The ML-estimated bandgap of Ga$_{0.82}$Sb$_{1.18}$Se$_{0.15}$ at room temperature is 1.0 eV.
If I recall correctly, SiO1.8S0.2 has an ML-estimated band gap of 7.21 eV.
We note that CaAlTe$_4$Ga has an ML-estimated band gap of 1.4 eV.
Cs2Se2O7 / ML-estimated band gap / 4.1 electron-volts